None of the values below was calculated or measured; each is a machine-learned estimate of what the named method would yield. Some random noise has been added.

Using ML-estimated HSE06, we find that the complex binding energy (neutral pair from neutral constituents, positive if bound) for Ni on Si's site next to interstitial Li in 4H-SiC (P63mc) is 3.21 eV.
Within the ML-estimated HSE06 approximation, the pair binding energy (energy of the isolated neutral defects minus that of the neutral pair) for an adsorbed W atom directly beside a single Ru adatom in monolayer MoSe2 takes the value 2.51 eV.
System: Co replacing Ce complexed with the Sc interstitial in fluorite cerium(IV) oxide; functional: ML-estimated HSE06; pairing energy for neutral pair from neutral constituents (energy cost of separating the pair): 4.33 eV.
For a system consisting of the Sr–Zr complex (Sr_C–Zrᵢ) in cubic diamond (carbon), the ML-estimated HSE06 complex binding energy (> 0 is attractive) for neutral pair from neutral constituents is 7.5 eV.
Using ML-estimated HSE06, we find that the binding energy of the complex for neutral defects (energy cost of separating the pair) for the B–Ni complex (B<sub>i</sub>–Ni<sub>i</sub>) in alpha-aluminum(III) oxide (R-3c, no. 167) is 1.69 eV.
Going by ML-estimated HSE06, the binding energy for neutral pair from neutral constituents (isolated defects minus complex) for C on O's site next to Si on O's site in rutile SnO2 (P42/mnm) should be 2.3 eV.
For reference, the ML-estimated HSE06 pairing energy (positive if bound) for neutral defects for a defect pair of tantalum at an interstitial site and hafnium at an interstitial site in zinc selenide is 1.8 eV.
Note that the ML-estimated HSE06 binding energy (positive if they attract) (between neutral defects) for the (Cd_Si–P_Si) defect complex in β-Si3N4 is about 5.2 eV.
